{"compound": "Ti₂RuBi(112) slab", "space_group": "P4₂/mmc, tetragonal", "method": "ML-DFT-LDA", "surface energy [J/m2]": 1.54}
{"compound": "RuTeO₄", "space_group": "Cmmm, orthorhombic", "system": "neutral tellurium vacancy, Te-rich growth conditions", "method": "ML-DFT (r2SCAN)", "defect formation energy [eV]": 1.95}
{"compound": "HfTc₃O₈", "space_group": "C2, monoclinic", "method": "ML-r²SCAN+rVV10", "bulk modulus [GPa]": 231}
{"compound": "amorphous P₂O₅ on Ge", "method": "ML-r²SCAN with hybrid band edges", "remark": "a learned potential made the glass; this method failed a lab check", "electron barrier [eV]": 4.52}
{"compound": "Nb5N2", "space_group": "C2221", "system": "neutral Nb vacancy, Nb-rich", "method": "ML-DFT (r2SCAN)", "defect formation energy [eV]": 2.69}
{"compound": "a-La₀.₃₃Si₀.₃₃Al₀.₂₃Ta₀.₁₁O₁.₇₇₅", "method": "an ML model of a learned potential", "density [g/cm³]": 4.61}
{"compound": "W4SiP4", "space_group": "P-4m2", "system": "(100) surface", "method": "ML-RPBE", "adsorption energy of N by RPBE [eV]": -0.59}
{"compound": "Hf₅ScZn₄Si₆", "space_group": "P6₃/mmc, hexagonal", "method": "ML-DFT (r2SCAN)", "bulk modulus [GPa]": 132}
{"compound": "β-(Al₀.₇₅In₀.₂₅)₂O₃/β-(Al₀.₆₂₅Ga₀.₃₇₅)₂O₃ interface (substrate: β-Al₁.₂₅Ga₀.₇₅O₃(−201))", "method": "an ML model of a dielectric-dependent hybrid + SOC", "remark": "this method failed a lab check", "hole barrier from the first layer into the second [eV]": 0.34}
{"compound": "CaAcGaTiO₆(111) slab", "space_group": "P2₁/m, monoclinic", "method": "ML-DFT (r2SCAN)", "ionization energy [eV]": 6.23}
{"compound": "Zr₅Sc₄Ti₅O₂₆", "space_group": "I-4, tetragonal", "method": "ML-r²SCAN+rVV10", "bulk modulus [GPa]": 202}
{"compound": "MnGa₂S₄(101) slab", "space_group": "Pm, monoclinic", "method": "ML-r²SCAN+D4", "surface energy [J/m2]": 0.55}
{"compound": "Cr₃Ag/amorphous Al₂O₃ stack", "method": "ML-DFT (r2SCAN)", "remark": "a learned potential made the glass; this method failed a lab check", "effective work function [eV]": 4.01}
{"compound": "LaHg₂Pd₂", "space_group": "I4/mmm, tetragonal", "method": "ML-DFT (r2SCAN)", "bulk modulus [GPa]": 88}
{"compound": "Fe₅Al₆", "space_group": "Immm, orthorhombic", "system": "neutral aluminum vacancy, Al-rich growth conditions", "method": "ML-DFT (r2SCAN)", "defect formation energy [eV]": 1.91}
{"compound": "InAlP (68.75% In)/GeSn (9.375% Sn) interface (substrate: GaAs(110))", "method": "ML-HSE06 + SOC", "remark": "this method failed a lab check", "hole barrier from the first layer into the second [eV]": -1.27}
{"compound": "a-Al₀.₆Hf₀.₂₆Nb₀.₁₄O₁.₇₇", "method": "ML-DFT (r2SCAN)", "remark": "a learned potential made the glass", "static dielectric constant": 13.4}
{"compound": "Fd-3m Si(100) on I4/mmm Th2N2Te(103)", "method": "ML-r²SCAN+rVV10 with HSE06 band edges", "valence offset (film less substrate) [eV]": 0.69}
{"compound": "monoclinic double perovskite Sr₂YNbO₆", "system": "hydrogen interstitial defect", "method": "an ML model of the study of a defect (r²SCAN, against HSE06's band edges)", "remark": "further charges may be stable", "defect's formation energy in mid-gap, under the growth that favours it [eV]": 0.42}
{"compound": "C₉H₈BrN₃O", "space_group": "P-1, triclinic", "system": "nitrogen-on-oxygen antisite defect", "method": "ML-r²SCAN with HSE06 band edges", "remark": "further charges may be stable", "transition level above valence band (0/-1) [eV]": 2.19}
{"compound": "Rb2TeF8", "space_group": "Ama2", "method": "ML-DFT (r2SCAN)", "mean electron mass [m_e]": 1.40}
{"compound": "a-Se₂₆Zn₃₇Zr₃₇", "method": "ML-DFT (r2SCAN)", "remark": "a learned potential made the glass", "static dielectric constant": 18.6}
{"compound": "LaHfAl₂InSi₂Au", "space_group": "R-3m, rhombohedral", "method": "ML-DFT (r2SCAN)", "bulk modulus [GPa]": 94}
{"compound": "K₃Cu₃Sb₂(0001) slab", "space_group": "R-3m, rhombohedral", "method": "ML-r²SCAN+rVV10", "surface energy [J/m2]": 0.31}
{"compound": "AgMg (110)/brookite-type TiO₂ (110)", "method": "ML-r²SCAN+rVV10 with HSE06 band edges", "electron barrier [eV]": 0.33}
{"compound": "Cd₃Sn/amorphous HfSiO₄ stack", "method": "ML-DFT (r2SCAN)", "remark": "a learned potential made the glass", "unrelaxed work of separation [J/m²]": 0.28}
{"compound": "Bi (0001)/HfGeO₄ (112)", "method": "ML-r²SCAN+rVV10", "remark": "this method failed a lab check", "work of separation [J/m²]": 0.67}
{"compound": "NiCoIrO₄", "space_group": "Pnma, orthorhombic", "method": "ML-r²SCAN+U and HSE06", "static permittivity": 12.4}
{"compound": "a-ScSiOxNy (Sc:Si = 54:46, O:N = 90:10)", "method": "an ML model of a learned potential", "density [g/cm³]": 3.15}
{"compound": "Ca6ZrO8", "space_group": "Fm-3m", "method": "ML-DFT (r2SCAN)", "static permittivity": 12.9}
{"compound": "Ca₂Si₃O₈", "space_group": "R-3m, rhombohedral", "system": "temperature: 300", "method": "ML-DFT (r2SCAN)", "mean lattice thermal conductivity with one isotope of each element at 300 K by the Boltzmann equation in r2SCAN [W/(m K)]": 12.9}
{"compound": "Li₂InAlS₄", "space_group": "P2₁/m, monoclinic", "method": "ML-DFT (r2SCAN)", "static permittivity": 10.2}